Output of a DFT surrogate for known or invented materials

Calculations on amorphous La59Hf33Y8 oxide with ML-r²SCAN with HSE06's shift (remark: a learned potential made the glass; this method failed a lab check) yield an estimated Tauc gap of 5.29 eV.

Calculations on amorphous AlSeS (atomic ratio Al:Se:S = 43:32:25) with ML-r²SCAN with HSE06's shift (remark: a learned potential made the glass; this method failed a lab check) yield an estimated Tauc gap of 2.93 eV.

Calculations on amorphous Zr–Sr–O–N (33.5 at.% Zr, 8.9 at.% Sr, 20.7 at.% O and 36.8 at.% N) with ML-r²SCAN with HSE06's shift (remark: a learned potential made the glass; this method failed a lab check) yield an estimated Tauc gap of 2.81 eV.

With ML-r²SCAN with HSE06's shift, we obtain for amorphous GeAsSe (atomic ratio Ge:As:Se = 48:19:33) (remark: a learned potential made the glass; this method failed a lab check) an estimated Tauc gap of 0.64 eV.

Calculations on amorphous Ge–B–O–N (26 at.% Ge, 14 at.% B, 33.6 at.% O and 26.4 at.% N) with ML-r²SCAN with HSE06's shift (remark: a learned potential made the glass; this method failed a lab check) yield an estimated Tauc gap of 3.76 eV.

Calculations on amorphous In<sub>14.8</sub>B<sub>12.9</sub>Ge<sub>10.2</sub>O<sub>62</sub> with ML-r²SCAN with HSE06's shift (remark: a learned potential made the glass; this method failed a lab check) yield an estimated Tauc gap of 3.56 eV.

With ML-r²SCAN with HSE06's shift, we obtain for amorphous Ti<sub>15.5</sub>Sr<sub>13.6</sub>Hf<sub>5.3</sub>Si<sub>3.4</sub>O<sub>62.1</sub> (remark: a learned potential made the glass; this method failed a lab check) an estimated Tauc gap of 4.57 eV.

Calculations on amorphous GaGeSb (atomic ratio Ga:Ge:Sb = 23:61:16) with ML-r²SCAN with HSE06's shift (remark: a learned potential made the glass; this method failed a lab check) yield an estimated Tauc gap of 0.46 eV.

With ML-r²SCAN with HSE06's shift, we obtain for amorphous Al<sub>18</sub>Ga<sub>11.4</sub>W<sub>4.4</sub>Sn<sub>2.9</sub>O<sub>63.2</sub> (remark: a learned potential made the glass; this method failed a lab check) an estimated Tauc gap of 4.28 eV.

Calculations on amorphous Ge<sub>23.8</sub>Sr<sub>9.7</sub>Lu<sub>3.7</sub>O<sub>62.8</sub> with ML-r²SCAN with HSE06's shift (remark: a learned potential made the glass; this method failed a lab check) yield an estimated Tauc gap of 4.47 eV.

Calculations on amorphous Al–Hf–O–N (20.1 at.% Al, 18.6 at.% Hf, 49 at.% O and 12.3 at.% N) with ML-r²SCAN with HSE06's shift (remark: a learned potential made the glass; this method failed a lab check) yield an estimated Tauc gap of 4.33 eV.

Calculations on amorphous Ta<sub>24.9</sub>Bi<sub>2.3</sub>Nb<sub>2</sub>O<sub>70.8</sub> with ML-r²SCAN with HSE06's shift (remark: a learned potential made the glass; this method failed a lab check) yield an estimated Tauc gap of 4.47 eV.

Calculations on amorphous Zr<sub>21.2</sub>Ta<sub>6.6</sub>La<sub>5.3</sub>O<sub>66.9</sub> with ML-r²SCAN with HSE06's shift (remark: a learned potential made the glass; this method failed a lab check) yield an estimated Tauc gap of 5.00 eV.

Calculations on amorphous Al–Sc–O–N (32.3 at.% Al, 8.6 at.% Sc, 54.3 at.% O and 4.7 at.% N) with ML-r²SCAN with HSE06's shift (remark: a learned potential made the glass; this method failed a lab check) yield an estimated Tauc gap of 5.27 eV.

Calculations on amorphous Si<sub>16.6</sub>La<sub>7.3</sub>Zr<sub>7.3</sub>Ti<sub>3.5</sub>O<sub>65.5</sub> with ML-r²SCAN with HSE06's shift (remark: a learned potential made the glass; this method failed a lab check) yield an estimated Tauc gap of 4.76 eV.

Calculations on amorphous AlAs (atomic ratio Al:As = 92:8) with ML-r²SCAN with HSE06's shift (remark: a learned potential made the glass; this method failed a lab check) yield an estimated Tauc gap of 2.15 eV.

Calculations on amorphous Si78B9Y8Mo5 oxide with ML-r²SCAN with HSE06's shift (remark: a learned potential made the glass; this method failed a lab check) yield an estimated Tauc gap of 5.13 eV.

Calculations on amorphous Al<sub>29.9</sub>Si<sub>8.4</sub>O<sub>61.7</sub> with ML-r²SCAN with HSE06's shift (remark: a learned potential made the glass; this method failed a lab check) yield an estimated Tauc gap of 5.84 eV.

With ML-r²SCAN with HSE06's shift, we obtain for amorphous Ba–B–Si–O–N (16.8 at.% Ba, 15.1 at.% B, 11.2 at.% Si, 47.3 at.% O and 9.7 at.% N) (remark: a learned potential made the glass; this method failed a lab check) an estimated Tauc gap of 5.01 eV.

With ML-r²SCAN with HSE06's shift, we obtain for amorphous GaAsSe (atomic ratio Ga:As:Se = 9:29:62) (remark: a learned potential made the glass; this method failed a lab check) an estimated Tauc gap of 1.52 eV.

Calculations on amorphous Sn88Si12 oxide with ML-r²SCAN with HSE06's shift (remark: a learned potential made the glass; this method failed a lab check) yield an estimated Tauc gap of 2.41 eV.

Calculations on amorphous Hf<sub>22</sub>Ti<sub>6.2</sub>Y<sub>6.2</sub>O<sub>65.6</sub> with ML-r²SCAN with HSE06's shift (remark: a learned potential made the glass; this method failed a lab check) yield an estimated Tauc gap of 4.39 eV.

With ML-r²SCAN with HSE06's shift, we obtain for amorphous Nb80Pb20 oxide (remark: a learned potential made the glass; this method failed a lab check) an estimated Tauc gap of 3.99 eV.

With ML-r²SCAN with HSE06's shift, we obtain for amorphous In–B–O–N (27.4 at.% In, 14.7 at.% B, 47.5 at.% O and 10.4 at.% N) (remark: a learned potential made the glass; this method failed a lab check) an estimated Tauc gap of 2.63 eV.

With ML-r²SCAN with HSE06's shift, we obtain for amorphous W–Si–Ba–La–O–N (11.2 at.% W, 8.4 at.% Si, 8.4 at.% Ba, 7 at.% La, 56.6 at.% O and 8.5 at.% N) (remark: a learned potential made the glass; this method failed a lab check) an estimated Tauc gap of 4.13 eV.

Calculations on amorphous La62B35Zr3 oxide with ML-r²SCAN with HSE06's shift (remark: a learned potential made the glass; this method failed a lab check) yield an estimated Tauc gap of 5.59 eV.

With ML-r²SCAN with HSE06's shift, we obtain for amorphous Ge43Sb12Te20S25 (remark: a learned potential made the glass; this method failed a lab check) an estimated Tauc gap of 0.50 eV.

Calculations on amorphous Zn41Ta27Hf21Al11 oxide with ML-r²SCAN with HSE06's shift (remark: a learned potential made the glass; this method failed a lab check) yield an estimated Tauc gap of 4.74 eV.

With ML-r²SCAN with HSE06's shift, we obtain for amorphous Si<sub>23.3</sub>Mg<sub>10</sub>W<sub>2.5</sub>O<sub>64.2</sub> (remark: a learned potential made the glass; this method failed a lab check) an estimated Tauc gap of 5.18 eV.

With ML-r²SCAN with HSE06's shift, we obtain for amorphous Ge62Bi31Se7 oxide (remark: a learned potential made the glass; this method failed a lab check) an estimated Tauc gap of 4.29 eV.

Calculations on amorphous GeSbTeS (atomic ratio Ge:Sb:Te:S = 15:22:35:28) with ML-r²SCAN with HSE06's shift (remark: a learned potential made the glass; this method failed a lab check) yield an estimated Tauc gap of 0.95 eV.

With ML-r²SCAN with HSE06's shift, we obtain for amorphous Al30Si26Zr25Sr19 oxynitride with 44% N (remark: a learned potential made the glass; this method failed a lab check) an estimated Tauc gap of 3.78 eV.